Estimates, from a fitted model

# ML-estimated bulk modulus B [gigapascals]; ML-estimated volume per atom [Å^3]; ML-estimated Young's modulus [GPa]
Ba10SiIr6O24: 108 15.40 104
CaO₁₂Zn₃Zr₄: 175 11.82 204
SN₃: 11.2 14.93 16.9
CaSnC₃: 63 16.45 94
Y₀.₂Gd₀.₈Pd₃B₀.₄₄: 148 16.10 135
CaCu₂F₇Na: 56 12.44 73
C₂GeHf₃: 201 14.50 304
Al₆Eu: 62 20.6 94
Ge₂Pd: 118 16.96 99
Ca₃Gd₆Al₆SiO₂₃: 162 11.66 205
CsBr₀.₈Cl₀.₂: 16.2 39.2 21.4
Cr₄As₂O₁₁: 162 10.35 235
K0.664Tl0.166V1.72Se2: 41.2 21.9 55
NaHoTe₂: 31.9 31.2 48.4
Ga₂Al₄O₉: 221 9.11 340
Co₀.₈₅Ni₀.₁₅S₀.₈₉ (Fm3̄m): 111 14.44 142
V₀.₁₈₈₆Fe₀.₇₅₄₄O: 158 10.32 146
Y2Ho: 41.2 32.3 62
K2VGeO5: 56 15.08 76
Mg₀.₅₇Fe₂.₄₃O₄: 188 10.46 189
SbO₂F: 64 12.45 132
OsGe: 191 14.63 189
Ti₂InS: 114 17.37 140
Li₃LuO₃ (P2₁3): 98 10.39 160
NaSrPd2F7: 57 14.40 57
aluminum monoiodide (AlI): 17.5 32.6 26.7
Sc₃Ni₃.₆Rh₀.₄Ge₄: 135 15.12 182
Nb₀.₉₄B₁.₉₂V₀.₀₆: 292 8.97 546
F₂: 4.01 15.15 8.9
cesium pyrosulfate (Cs₂S₂O₇): 17.2 19.14 19.8
Lu₂IZn₂: 54 24.2 80
La₃Si₂P₃O₁₆: 129 12.23 149